Estimated by a model fitted to DFT

Calculations on a complex of substitutional N on the O site and Zr substituting for Hf at nearest-neighbour separation in HfZrO4 [Pc] (an ordered alloy) with estimated HSE06 yield a pair binding energy for a Fermi level at the host's own trapped hole's level of -0.12 eV.
With ML-HSE06, we obtain for substitutional arsenic on the oxygen sublattice paired with substitutional carbon on the oxygen sublattice in litharge-type SnO (remark: shallow levels aren't counted) a ε(+5/+4) referenced to the valence band edge of 0.01 eV.
With estimated HSE06, we obtain for the nearest-neighbour pair of one Cu atom in an interstitial position and one La atom in place of a host Hf atom in hafnon, HfSiO4 a complex binding energy for total charge -2 of 0.05 eV.
Calculations on the Ba_B-S_N pair in cubic BN with ML-predicted HSE06 (remark: shallow levels aren't counted) yield a ε(+2/+1) measured down from the conduction band edge of 4.97 eV.
Calculations on the +1 state of mobile interstitial W in bixbyite Y2O3 with ML-estimated r2SCAN yield a migration barrier of 2 eV.
With surrogate HSE06, we obtain for the +3 state of Sb_i in GeO2 (rutile) a migration barrier of 1.81 eV.
With ML-predicted HSE06, we obtain for a complex of substitutional Mn on the In site and Sn occupying one In site at nearest-neighbour separation in crystalline InGaZnO4, with Ga and Zn ordered in rows (remark: shallow levels aren't counted) a +2/+1 ionization level above the VBM of 0.55 eV.
With ML-HSE06, we obtain for the Li_i-Si_i pair in α-quartz SiO2 a E_B (neutral) of 3.27 eV.
Calculations on Ge(Rh) diffusing via V(Rh) in fcc Rh with ML-estimated r2SCAN yield a migration barrier of 1.58 eV.
Calculations on a complex of substitutional O on the As site and Na on the Ga sublattice at nearest-neighbour separation in zinc-blende GaAs with ML-HSE06 yield a binding energy (Fermi level at the conduction band's bottom) of 1.27 eV.
Calculations on the interstitial Br atom in the -1 charge state in zinc-blende ZnTe with ML-r2SCAN yield a rate-limiting migration barrier of 0.94 eV.
Calculations on the 1NN complex of C substituting for La with an empty La lattice site in hexagonal La2O3 with ML-predicted HSE06 yield a charge-conserving binding energy for C_La(+1) + v_La(-1) → C_La–v_La(0) of 0.82 eV.
Calculations on the Sc_Ga-N_i pair in β-Ga2O3 with estimated HSE06 (remark: shallow levels aren't counted) yield a thermodynamic +1/0 level above the valence band of 2.29 eV.
Calculations on vacancy-mediated Lu diffusion in YOF [R-3m] (rhombohedral, on Y's site, paired with a vacancy of Y, charge -3) with estimated r2SCAN yield a diffusion barrier of 3.11 eV.
Calculations on the P-on-O substitution immediately neighbouring B substituting for In in bixbyite In2O3 [Ia-3] with surrogate HSE06 (remark: shallow levels aren't counted) yield a ε(+1/-1) − E_V of 2.39 eV.
With estimated HSE06, we obtain for a nearest-neighbor pair of an extra, interstitial silicon atom and substitutional sodium on the zirconium sublattice in zircon-type ZrSiO4 (remark: shallow levels aren't counted) a thermodynamic +1/-1 level above the valence band of 4.12 eV.